Machine-learning estimates for materials that may not exist (not calculations).

## NaPb2GdSe4 in No. 139
ML-r2SCAN+rVV10 results
m_h*: 0.216 m0

## PdC6O2H18Cl2 in No. 12
ML-r2SCAN+rVV10 results
m_h*: 15.5 m0

## Ba5ZrBO4F9 in No. 140
ML-r2SCAN meta-GGA results
m_h*: 4.9 m0

## NaCdPS4 in I-4
ML-r2SCAN+rVV10, averaged at 300 K results
direction-averaged hole mass: 1.69 m0